# Estimates from a network trained on simulations for possibly hypothetical materials

ML-r²SCAN+rVV10 gives Na6SeS5 (space group No. 157) a directionally averaged lattice thermal conductivity κ_l at 300 K for a monoisotopic composition (Peierls–Boltzmann equation, r2SCAN) of 1.2 W/(m·K). ML-r²SCAN gives YScO3 (space group Pnma) (at 300 K) a lattice thermal conductivity without isotope scattering of 4 W/(m·K).